Estimated by a model fitted to DFT

* PtIn₂(110) (Fm3̄m) deposited on V₂O₅(001) (P2₁/m): ML-predicted r²SCAN+rVV10 (remark: this method failed a lab check: work of separation) work of separation 1.1 J m-2
* Na(110) on AlF3(11−20) (rhombohedral trifluoride structure): ML-predicted r²SCAN+rVV10 (remark: this method failed a lab check: a work of adhesion's change between two substrates) work of separation 0.58 J m-2